A fitted model's guesses (not simulated directly).

ML-r²SCAN with hybrid band edges gives Al₂O₃ on top of AlGaAs₂ (remark: a learned potential made the glass; this method failed a lab check) a conduction band offset (barrier for electrons) of 1.37 eV.

ML-r²SCAN+rVV10 gives the (111) surface of ThNbGe2 (space group Pnma) a workfunction of 3.89 eV.